According to ML-r2SCAN meta-GGA, Ca2NbO6Tm (Imm2, #44) (remark: without LO-TO splitting) has an ω_max(Γ) of 799 cm-1.
At the ML-r2SCAN meta-GGA level, calcium molybdate (P21/m, #11) shows a shear modulus of 29 GPa.